The (10-10) surface of KLa3GeS7 (P63) (from the bulk band edges) was studied in ML-hybrid DFT (HSE06), where its ionization energy equals 5.28 eV.
MgTa₂O₆(010) (Pbcn) (from the bulk band edges) was studied in ML-DFT (r2SCAN), where its ionization energy equals 7.93 eV.
MgSi₂Se₅(010) (P1̄) (from the bulk band edges) was studied in ML-DFT (r2SCAN), where its ionization energy equals 6.06 eV.
Within ML-hybrid DFT (HSE06), K₃InSe₃(103) (Imma) (from the bulk band edges) is found to have an ionization energy of 4.48 eV.
Within ML-hybrid DFT (HSE06), the (001) surface of C44H26 (P-1) (from the bulk band edges) is found to have an ionization energy of 4.42 eV.
KTlIn₂Te₄(103) (I422) (from the bulk band edges) was studied in ML-hybrid DFT (HSE06), where its ionization energy equals 4.99 eV.
The (100) surface of SbPS (P21/c) (from the bulk band edges) was studied in ML-hybrid DFT (HSE06), where its ionization energy equals 5.55 eV.
Within ML-hybrid DFT (HSE06), Ga₇Se₁₀(111̄) (C2) (from the bulk band edges) is found to have an ionization energy of 6.20 eV.
Ac₃MgAlTe₇(112̄0) (P6₃) (from the bulk band edges) was studied in ML-DFT (r2SCAN), where its ionization energy equals 4.30 eV.
CsBiCdTe₃(101) (Cmcm) (from the bulk band edges) was studied in ML-hybrid DFT (HSE06), where its ionization energy equals 4.94 eV.
Within ML-r2SCAN+rVV10, C₁₄H₁₆CoN₂O₆S(001) (C2/c) (from the bulk band edges) is found to have an ionization energy of 5.17 eV.
Within ML-hybrid DFT (HSE06), HoBiIn₂O₆(210) (Pmc2₁) (from the bulk band edges) (remark: 4f levels left out) is found to have an ionization energy of 6.44 eV.
Within ML-hybrid DFT (HSE06), the (110) surface of SrNb3O7 (Pnma) (from the bulk band edges) is found to have an ionization energy of 4.09 eV.
YNiP(310) (F4̄3m) (from the bulk band edges) was studied in ML-hybrid DFT (HSE06), where its ionization energy equals 3.55 eV.
YSc₃C₂S₂(101̄1) (P3m1) (from the bulk band edges) was studied in ML-hybrid DFT (HSE06), where its ionization energy equals 3.79 eV.
Within ML-DFT (r2SCAN), SrCu₂S₂(010) (Pnma) (from the bulk band edges) is found to have an ionization energy of 3.89 eV.
Cs₃Cr₂I₉(101̄0) (P6₃/mmc) (from the bulk band edges) was studied in ML-hybrid DFT (HSE06), where its ionization energy equals 5.87 eV.
Within ML-DFT (r2SCAN), Ge₂As₂S₇(011) (P1̄) (from the bulk band edges) is found to have an ionization energy of 6.35 eV.
Within ML-DFT (r2SCAN), the (001) surface of La2SiO3S2 (I4/m) (from the bulk band edges) is found to have an ionization energy of 6.08 eV.
Within ML-hybrid DFT (HSE06), the (11-20) surface of BaGaAlO4 (P63) (from the bulk band edges) is found to have an ionization energy of 7.44 eV.
Within ML-DFT (r2SCAN), Sc₈SnSi₇O₂₈(111̄) (Cm) (from the bulk band edges) is found to have an ionization energy of 7.91 eV.
Within ML-hybrid DFT (HSE06), the (0001) surface of CsScS2 (R-3m) (from the bulk band edges) is found to have an ionization energy of 1.90 eV.
Within ML-r2SCAN+rVV10, C₄H₄S₄O₂Zn(102̄) (P2₁/c) (from the bulk band edges) is found to have an ionization energy of 5.86 eV.
Cs₂KRh(CN)₆(010) (P2₁/c) (from the bulk band edges) was studied in ML-hybrid DFT (HSE06), where its ionization energy equals 8.78 eV.
The (100) surface of Ba3Zr2Se7 (I4/mmm) (from the bulk band edges) was studied in ML-hybrid DFT (HSE06), where its ionization energy equals 5.06 eV.
Within ML-r2SCAN+rVV10, the (010) surface of CsYZnTe2Se (Cmcm) (from the bulk band edges) is found to have an ionization energy of 2.75 eV.
LaNiB₃O₇(221) (Cmme) (from the bulk band edges) was studied in ML-r2SCAN+U, where its ionization energy equals 6.72 eV.
The (201) surface of Ca2SeS (P4/nmm) (from the bulk band edges) was studied in ML-DFT (r2SCAN), where its ionization energy equals 4.99 eV.
Within ML-r2SCAN+rVV10, K₂Cu₂TiTe₄(001) (P4₂/mcm) (from the bulk band edges) is found to have an ionization energy of 2.42 eV.
Mg₃HgSe₄(110) (Pmn2₁) (from the bulk band edges) was studied in ML-r2SCAN+rVV10, where its ionization energy equals 6.37 eV.
ZnGeN₂(110) (I4̄2d) (from the bulk band edges) was studied in ML-hybrid DFT (HSE06), where its ionization energy equals 6.72 eV.
Within ML-DFT (r2SCAN), Mg₂SnN₄(001) (P4₁22) (from the bulk band edges) is found to have an ionization energy of 4.82 eV.